| Formula | Symmetry | Case | Method | Remark | Result |
|---|---|---|---|---|---|
| c-BN(001) covered by IrTe2 | - | - | ML-r2SCAN with HSE06 band edges | this method failed a lab check | n-type SBH 3.42 eV |
| SrRu2B2 (strontium ruthenium boride) | I4/mmm, no. 139 | - | ML-hybrid DFT (HSE06) | - | estimated energy gap 0.00 eV |
| RbNb2O4F2 | P3221 | - | ML-r2SCAN, from the Fermi surface | - | average plasma frequency 2.98 eV |
| Mn4Si3 (manganese silicide) | I-43d, no. 220 | (110) facet | ML-DFT (r2SCAN) | - | γ_surf 1.65 J m⁻² |
| Re(0001) (P6_3/mmc)/Ag2SiO3(001) (P2_12_12_1) interface | - | - | ML-r2SCAN+rVV10 with HSE06 band edges | this method failed a lab check | n-type SBH 0.39 eV |
| NaTlCu3Ag3Te3S3 | P-6m2, no. 187 | - | ML-rev-vdW-DF2 | - | estimated energy gap 0.00 eV |
| junction between In0.4375Ga0.5625P and Ge, pseudomorphic on Al0.25Ga0.75P(001) | - | - | ML-HSE06 + SOC | this method failed a lab check | Ec(Ge) - Ec(In0.4375Ga0.5625P) -0.17 eV |
| CaTa4O11 | P6322 | interstitial Cl | an ML model of the study of a defect (r2SCAN, against HSE06's band edges) | further charges may be stable | mid-gap defect formation energy in the most favourable chemical-potential limit 3.14 eV |